Surrogate-model predictions

When P63/mmc Zr2InN(0001) on Pmmn Cu3Sn(100) is calculated with estimated r2SCAN+rVV10, the work of separation is 3.39 J/m².